# ML estimates for real and hypothetical materials (not first-principles results)

Crystal & Functional & Remark & Electron injection barrier [eV] \\
\hline
R32 Ni3S2(10-11) on F-43m InSb(110) & ML-r2SCAN+rVV10 with HSE06 band edges & this method failed a lab check & -0.1 \\
triclinic HfZrO$_{4}$ (110) [baddeleyite (110)] with a PdCoO$_{2}$ (01$\bar{1}$2) overlayer, fit 4 & ML-r2SCAN+rVV10 with HSE06 band edges & this method failed a lab check & 2.7 \\
CdZnTe$_{2}$ (001) [zincblende (100)] with a MoP (10$\bar{1}$0) overlayer & ML-r2SCAN+rVV10 with HSE06 band edges & this method failed a lab check & 1.1 \\
ZnSnSb$_{2}$ (110) with a Cr (100) overlayer, fit 3 & ML-r2SCAN+rVV10 with HSE06 band edges & this method failed a lab check & 0.3 \\
P21/c Pd7Se2(001) on I4/mcm Ba3SiO5(001) & ML-r2SCAN+rVV10 with HSE06 band edges & this method failed a lab check & 3.6 \\
La$_{2}$Hf$_{2}$O$_{7}$ (110) with an Ir (110) overlayer & ML-r2SCAN+rVV10 with HSE06 band edges & this method failed a lab check & 2.6 \\
cubic CsPbBr$_{3}$ (100) with a LaSn$_{3}$ (100) overlayer & ML-r2SCAN+rVV10 with HSE06 band edges & this method failed a lab check & -0.1 \\
BaSnO$_{3}$ (100) with a Cu$_{2}$SnTe$_{3}$ (010) overlayer & ML-r2SCAN+rVV10 with HSE06 band edges & this method failed a lab check & 0.1 \\
Ag$_{3}$AsS$_{4}$ (010) with a Sr$_{3}$SnO (110) overlayer & ML-r2SCAN+rVV10 with HSE06 band edges & this method failed a lab check & 0.3 \\
P63/mmc PtSn(10-10) on Pnma CaSnO3(001) & ML-r2SCAN+rVV10 with HSE06 band edges & this method failed a lab check & 0.7 \\
cubic ZnS (100) with a LaSe (100) overlayer & ML-r2SCAN+rVV10 with HSE06 band edges & this method failed a lab check & 0.7 \\
SnS$_{2}$ (0001) with a Mg (0001) overlayer & ML-r2SCAN+rVV10 with HSE06 band edges & this method failed a lab check & 0.5 \\
I4/mmm La2BiO2(101) on F-43m GaAs(110) & ML-r2SCAN+rVV10 with HSE06 band edges & this method failed a lab check & 0.6 \\
tetragonal CdF$_{2}$ (100) with a WC (10$\bar{1}$0) overlayer & ML-r2SCAN+rVV10 with HSE06 band edges & this method failed a lab check & 1.2 \\
I4/mcm Hf2Ge(112) on C2/c SrGa4O7(100) & ML-r2SCAN+rVV10 with HSE06 band edges & this method failed a lab check & 0.4 \\
rhombohedral GeTe (11$\bar{2}$0) with a Fe$_{3}$Al$_{2}$Si$_{4}$ (010) overlayer & ML-r2SCAN+rVV10 with HSE06 band edges & this method failed a lab check & 0.6 \\